Neural-network predictions for materials that may not exist

We ran ML-r2SCAN with HSE06 band edges on ErAu on 6H-SiC(0001) (remark: this method failed a lab check; 4f levels left out) and found that its electron barrier is 1.2 eV.

When a CaSi/AlN(000-1) Schottky junction is calculated with ML-r2SCAN with HSE06 band edges (remark: this method failed a lab check), the electron barrier is 3.0 eV.

When a LaCu$_{2}$/AlGaN$_{2}$(0001) Schottky junction is calculated with ML-r2SCAN with HSE06 band edges (remark: this method failed a lab check), the electron barrier is 1.1 eV.

We ran ML-r2SCAN with HSE06 band edges on LaGe on O-terminated diamond(111) (remark: this method failed a lab check) and found that its electron barrier is 3.9 eV.

We ran ML-r2SCAN with HSE06 band edges on Zr3In on BP(110) (remark: this method failed a lab check) and found that its electron barrier is 1.2 eV.

We ran ML-r2SCAN with HSE06 band edges on a Zr$_{2}$Ga/Ge(111) Schottky junction (remark: this method failed a lab check) and found that its electron barrier is 0.5 eV.

We ran ML-r2SCAN with HSE06 band edges on an YB$_{12}$/AlN(000-1) Schottky junction (remark: this method failed a lab check) and found that its electron barrier is 1.4 eV.

We ran ML-r2SCAN with HSE06 band edges on a Pt$_{2}$Sn$_{3}$/6H-SiC(000-1) Schottky junction (remark: this method failed a lab check) and found that its electron barrier is 1.0 eV.

We ran ML-r2SCAN with HSE06 band edges on a Mg$_{2}$Au/GaN(10-10) Schottky junction (remark: this method failed a lab check) and found that its electron barrier is 1.2 eV.

We ran ML-r2SCAN with HSE06 band edges on a ZrNi$_{2}$Si$_{2}$/InP(001) Schottky junction (remark: this method failed a lab check) and found that its electron barrier is 0.4 eV.

When an ErPt$_{2}$/O-terminated diamond(001) Schottky junction is calculated with ML-r2SCAN with HSE06 band edges (remark: this method failed a lab check; 4f levels left out), the electron barrier is 4.1 eV.

When Na on ZnO(10-10) is calculated with ML-r2SCAN with HSE06 band edges (remark: this method failed a lab check), the electron barrier is -0.2 eV.